Surrogate-model predictions

Q: What does ML-estimated HSE06 give for the B_Be substitutional defect and Re occupying one Be site side by side in wurtzite BeO [P63mc] (remark: shallow levels aren't counted)?
A: The -2/-4 thermodynamic level below the CBM is 1.08 eV.

Q: What does ML-predicted HSE06 give for a complex of one F atom in place of a host Si atom and one C atom in an interstitial position at nearest-neighbour separation in 4H-SiC (remark: shallow levels aren't counted)?
A: The 0/-1 level relative to the VBM is 1.88 eV.

Q: What does ML-r2SCAN give for Cd migration by the vacancy mechanism in Ge [Fd-3m] (diamond-cubic, on Ge's site, paired with a vacancy of Ge, charge -1)?
A: The hopping barrier for long-range diffusion is 1.23 eV.

Q: What does ML-HSE06 give for a nearest-neighbor pair of a Na atom occupying a Zn site and a K atom occupying a Zn site in B4 ZnO?
A: The energy gain upon K_Zn(-1) + Na_Zn(-1) → K_Zn–Na_Zn(-2) is -0.42 eV.

Q: What does ML-predicted r2SCAN give for Bi_Ni–V_Ni pair in Ni [Fm-3m] (fcc)?
A: The long-range migration barrier is 1.45 eV.

Task: estimate the ML-estimated HSE06 result for C at an Al site paired with a Fe_Al substitution in alpha-Al2O3.
Answer: fixed-charge binding energy for C_Al(+2) + Fe_Al(+1) → C_Al–Fe_Al(+3) 0.14 eV

Q: What does ML-predicted HSE06 give for S substituting for As and one N atom in an interstitial position on neighbouring sites in zinc-blende GaAs?
A: The binding energy at E_F = mid-gap is 0.86 eV.

Q: What does estimated HSE06 give for the As_O-P_Ga complex in β-Ga2O3 (remark: shallow levels aren't counted)?
A: The ε(+2/+1) − E_V is 1.55 eV.

Task: estimate the ML-predicted HSE06 result for the Li_Al-Ta_Al pair in zinc-blende AlAs [F-43m].
Answer: binding energy (attraction positive) for Li_Al(-2) + Ta_Al(+1) → Li_Al–Ta_Al(-1) 0.84 eV

Q: What does ML-predicted HSE06 give for the V_W-Cl_i pair in tungstenite (WS2) [P63/mmc]?
A: The binding energy for v_W(-2) + Cl_i(+1) → v_W–Cl_i(-1) is 2.62 eV.

Q: What does ML-HSE06 give for a complex of Ga in place of one Cd atom and a Be_i interstitial in cubic CdTe (remark: shallow levels aren't counted)?
A: The position of the +3/+1 level above the VBM is 1.05 eV.

Q: What does ML-estimated HSE06 give for Sr occupying one Ce site immediately neighbouring Sr at a site normally held by Ce in fluorite CeO2 (remark: shallow levels aren't counted)?
A: The ε(0/-1) above the valence band maximum is 0.9 eV.

Q: What does ML-predicted HSE06 give for the nearest-neighbour pair of a single Pt atom replacing C and interstitial N in diamond (remark: shallow levels aren't counted)?
A: The E(0/-1) − E_VBM is 2.88 eV.

Q: What does ML-estimated HSE06 give for Nb on Si's site next to P on Si's site in α-quartz SiO2?
A: The stabilization energy of the pair in Nb_Si(+1) + P_Si(+1) → Nb_Si–P_Si(+2) is -0.69 eV.

Q: What does surrogate HSE06 give for Co at an interstitial site and interstitial Be on neighbouring sites in wurtzite GaN [P63mc]?
A: The binding energy of the complex formed via Be_i(+2) + Co_i(+1) + 2 e⁻ → Be_i–Co_i(+1) is 0.05 eV.

Q: What does ML-predicted r2SCAN give for the 0 state of Sn_int in bulk 2H-WSe2?
A: The hopping barrier for long-range diffusion is 1.25 eV.